Surrogate-model predictions

## monoclinic HfO2 (P21/c), Sc on Hf's site next to Si on Hf's site
surrogate HSE results
binding energy (positive if they attract) (Sc_Hf(-1) + Si_Hf(-2) → Sc_Hf–Si_Hf(-3)): -0.19 eV

## cubic BAs (F$\bar{4}$3m, no. 216), pair made of S incorporated on the As sublattice and Sn incorporated on the B sublattice ($\mathrm{S_{As}}$–$\mathrm{Sn_{B}}$)
surrogate HSE results
binding energy (positive if they attract) (S_As(-1) + Sn_B(+1) → S_As–Sn_B(0)): 1.42 eV

## GaN, pair made of La incorporated on the Ga sublattice and Mn incorporated on the Ga sublattice ($\mathrm{La_{Ga}}$–$\mathrm{Mn_{Ga}}$)
ML-predicted HSE results
binding energy (positive if they attract) (La_Ga(0) + Mn_Ga(+1) → La_Ga–Mn_Ga(+1)): 0.41 eV

## wurtzite ZnO (P63mc), La on Zn's site next to interstitial Cu
ML-HSE results
binding energy (positive if they attract) (La_Zn(+1) + Cu_i(+2) → La_Zn–Cu_i(+3)): -0.92 eV

## Si, pair made of substitutional K and substitutional Sn ($\mathrm{K_{Si}}$–$\mathrm{Sn_{Si}}$)
estimated HSE results
binding energy (positive if they attract) (K_Si(-1) + Sn_Si(0) → K_Si–Sn_Si(-1)): 0.44 eV

## monoclinic Ga$_{2}$O$_{3}$, pair made of P incorporated on the O sublattice and Te incorporated on the O sublattice ($\mathrm{P_{O}}$–$\mathrm{Te_{O}}$)
surrogate HSE results
binding energy (positive if they attract) (between neutral defects): 0.52 eV

## zinc-blende GaAs (F-43m), Be on Ga's site next to F on As's site
estimated HSE results
binding energy (positive if they attract) (Be_Ga(-1) + F_As(0) → Be_Ga–F_As(-1)): 0.52 eV

## α-Al$_{2}$O$_{3}$ (R$\bar{3}$c, no. 167), pair made of C incorporated on the Al sublattice and a N interstitial defect ($\mathrm{C_{Al}}$–$\mathrm{N_{i}}$)
estimated HSE results
binding energy (positive if they attract) (Fermi level at mid-gap): 3.39 eV

## HfZrO4 (Pc), Al on Hf's site next to B on Zr's site, an ordered alloy
surrogate HSE results
binding energy (positive if they attract) (Al_Hf(0) + B_Zr(0) → Al_Hf–B_Zr(0)): 1.16 eV

## 2H-WSe$_{2}$, pair made of Ag incorporated on the W sublattice and a Cu interstitial defect ($\mathrm{Ag_{W}}$–$\mathrm{Cu_{i}}$)
ML-HSE results
binding energy (positive if they attract) (Fermi level at mid-gap): 0.88 eV

## tetragonal SnO, pair made of Ga incorporated on the Sn sublattice and S incorporated on the O sublattice ($\mathrm{Ga_{Sn}}$–$\mathrm{S_{O}}$)
ML-estimated HSE results
binding energy (positive if they attract) (Ga_Sn(-1) + S_O(0) → Ga_Sn–S_O(-1)): 0.21 eV

## 2H-WS2 (P63/mmc), Li on W's site next to Mo on W's site
surrogate HSE results
binding energy (positive if they attract) (Li_W(0) + Mo_W(0) → Li_W–Mo_W(0)): 0.11 eV

## 3C-SiC (F-43m), Bi on C's site next to a vacancy of Si
ML-estimated HSE results
binding energy (positive if they attract) (Bi_C(0) + v_Si(-1) → Bi_C–v_Si(-1)): 4.98 eV

## InP, pair made of Se incorporated on the P sublattice and Te incorporated on the P sublattice ($\mathrm{Se_{P}}$–$\mathrm{Te_{P}}$)
ML-HSE results
binding energy (positive if they attract) (between neutral defects): -0.32 eV

## HfSiO$_{4}$ (I4$_{1}$/amd, no. 141), pair made of In incorporated on the Si sublattice and Y incorporated on the Hf sublattice ($\mathrm{In_{Si}}$–$\mathrm{Y_{Hf}}$)
surrogate HSE results
binding energy (positive if they attract) (between neutral defects): 0.54 eV

## 2H-MoS2 (P63/mmc), Be on Mo's site next to a vacancy of S
surrogate HSE results
binding energy (positive if they attract) (Be_Mo(-1) + v_S(0) → Be_Mo–v_S(-1)): 1.37 eV

## InGaZnO4 (P2/m), Al on Zn's site next to P on Ga's site, an ordered alloy
ML-predicted HSE results
binding energy (positive if they attract) (between neutral defects): 0.12 eV

## C (Fd-3m), interstitial Co next to interstitial H
estimated HSE results
binding energy (positive if they attract) (Co_i(+1) + H_i(+1) → Co_i–H_i(+2)): -0.73 eV

## rutile SnO$_{2}$, pair made of Ca incorporated on the Sn sublattice and a Cu interstitial defect ($\mathrm{Ca_{Sn}}$–$\mathrm{Cu_{i}}$)
ML-HSE results
binding energy (positive if they attract) (Ca_Sn(0) + Cu_i(+2) → Ca_Sn–Cu_i(+2)): 1.58 eV

## rutile TiO$_{2}$, pair made of Mg incorporated on the Ti sublattice and Ni incorporated on the Ti sublattice ($\mathrm{Mg_{Ti}}$–$\mathrm{Ni_{Ti}}$)
ML-predicted HSE results
binding energy (positive if they attract) (Mg_Ti(0) + Ni_Ti(0) → Mg_Ti–Ni_Ti(0)): 0.5 eV

## h-BN (P63/mmc), In on B's site next to a vacancy of B
ML-predicted HSE results
binding energy (positive if they attract) (In_B(0) + v_B(-1) → In_B–v_B(-1)): 2.45 eV

## bixbyite In2O3 (Ia-3), Br on O's site next to interstitial Cu
ML-HSE results
binding energy (positive if they attract) (between neutral defects): -0.13 eV

## ZnTe, pair made of a Na interstitial defect and a Ni interstitial defect ($\mathrm{Na_{i}}$–$\mathrm{Ni_{i}}$)
estimated HSE results
binding energy (positive if they attract) (Fermi level at mid-gap): 0.11 eV

## low quartz (SiO$_{2}$), pair made of antisite O on the Si sublattice and a Na interstitial defect ($\mathrm{O_{Si}}$–$\mathrm{Na_{i}}$)
estimated HSE results
binding energy (positive if they attract) (O_Si(-2) + Na_i(+1) → O_Si–Na_i(-1)): 4.07 eV